Surrogate-model predictions

Within ML-HSE06, interstitial H and substitutional S on the Ge site side by side in SiGe, ordered as zinc blende (the real alloy is random) is found to have a charge-conserving binding energy for S_Ge(0) + H_i(-1) → S_Ge–H_i(-1) of 0.79 eV.
Within ML-HSE06, substitutional Sn on the Mo site adjacent to Si on the Mo sublattice in bulk 2H-MoS2 is found to have a pair binding energy at total charge -1 of 0.45 eV.